All results below come from a machine-learned surrogate that estimates what the named method would give; none is a calculation or measurement. Some random noise has been added.

The ML-HSE06 pair dissociation energy (energy needed to split the neutral pair into isolated neutral defects) for H at an interstitial site directly beside one Y atom in place of a host Ga atom in crystalline InGaZnO4, with Ga and Zn ordered in rows is 0.7 eV.
Our ML-HSE06 estimate of the defect binding energy (pair and separate parts all uncharged, positive means bound) for the first-neighbour pair formed by an interstitial Pt atom and Cl on the O sublattice in α-Al2O3 is 0.7 eV.
The ML-HSE06 value of the neutral complex binding energy for an interstitial Ti atom directly beside Ge occupying one Zn site in ZnS (F-43m) is 2.3 eV.
The short answer is that the ML-HSE06 neutral-state binding energy for F occupying one O site adjacent to an extra B atom between lattice sites in Hf0.5Zr0.5O2 in hafnia's polar orthorhombic form, with Hf and Zr in alternate (001) planes is -0.87 eV.
The ML-HSE06 data give the binding energy for As on the Ge sublattice next to an extra Ag atom between lattice sites in GeO2 (P42/mnm) (remark: all defects neutral) as 0.39 eV.
Method: ML-HSE06; property: defect-pair binding energy; structure: the nearest-neighbour configuration of the Ga monovacancy and the Mo interstitial in GaAs (F-43m) (remark: all defects neutral); value: about 3.6 eV.
The predicted neutral-state binding energy for the As_C substitutional defect next to an interstitial Hf atom in SiC (F-43m), using ML-HSE06, is about 0.45 eV.
The ML-HSE06 data give the binding energy (energy released when two neutral defects form a neutral pair) for Pd occupying one In site paired with H on the P sublattice at nearest-neighbour distance in zinc-blende InP as 0.5 eV.
What does ML-HSE06 give for the neutral-pair binding energy of the nearest-neighbour pair of one As atom in place of a host Ge atom and an interstitial Sc atom in quartz-type GeO2? about 2.18 eV.
In ML-HSE06, the binding energy (neutral pair relative to its separate neutral parts, positive if bound) associated with an adsorbed Mn atom directly beside substitutional P on the S site in monolayer WS2 is about 2.8 eV.
Q: What is the ML-HSE06 defect-pair binding energy for Se substituting for S and a single Cd atom replacing Zn in adjacent positions in the ZnS (F-43m) lattice (remark: all defects neutral)? A: 1.0 eV.
If you need the pair binding energy (neutral charge states, negative if unbound) for monolayer MoS2 with Te occupying one S site sitting right next to an added Co atom on top of the layer, ML-HSE06 gives 0.45 eV.
In the case of the Mg_Hf substitutional defect paired with a vacancy left by a missing O atom at nearest-neighbour distance in HfSiO4, the pair binding strength (energy by which the neutral pair lies below its separate neutral constituents) from ML-HSE06 is about 5.99 eV.
The pair dissociation energy (energy needed to split the neutral pair into isolated neutral defects) for one Ca atom in place of a host Si atom as a nearest neighbour of an interstitial Pt atom in zircon, ZrSiO4, according to ML-HSE06, is 7.4 eV.
